Estimates for ideal, clean interfaces

- film of cubic LaRh2(111) on hexagonal ZrB2(10-11): surrogate r²SCAN+rVV10 work per unit area to separate the interface into two free surfaces 3.09 J/m²
- film of trigonal ZrTe2(0001) on orthorhombic K2PtS2(011): surrogate r²SCAN+rVV10 (remark: this method failed a lab check: work of separation) work per unit area to separate the interface into two free surfaces 0.38 J/m²
- film of orthorhombic SiSe2(110) on tetragonal ZnSnAs2(100): surrogate r²SCAN+rVV10 work per unit area to separate the interface into two free surfaces 0.24 J/m²
- film of tetragonal Co2B(211) on rhombohedral Bi(0001): surrogate r²SCAN+rVV10 work per unit area to separate the interface into two free surfaces 1.5 J/m²